Estimates, from a fitted model

Columns: ML-estimated formation enthalpy [eV/atom]; ML-estimated maximum zone-centre phonon frequency [cm⁻¹]; ML-estimated shear modulus [GPa]; ML-estimated volume modulus [GPa]
Cs2SnO3 (cesium stannate): -1.87 660 19.1 45.2
Ir2SiTi: -0.87 357 107 256
In2Lu: -0.49 164 29.8 68
Li6Sb3As: -0.57 366 21.8 31.2
Si5As3: -0.12 486 40.9 55
PF3 (phosphorus trifluoride) (R-3c, No. 167): -2.43 908 3.58 4.79
Cr0.94Mo0.06C0.88: -0.14 728 168 282
CeSn: -0.82 148 30.5 58
Ag4Yb: -0.18 169 23.5 77
Eu5Ni2: -0.17 151 11.7 23.1
AsBrEu2: -1.86 147 22.2 34.1
Nb2Cu2H12Se2O19: -1.32 2645 19.6 36.6
H4I2MgO2: -1.18 2728 8.7 17.1
O9Sb3Y: -2.09 861 80 159
ZrI4 (zirconium tetraiodide): -1.01 234 6.7 11.1
La2S4Zn: -2.04 352 30.9 64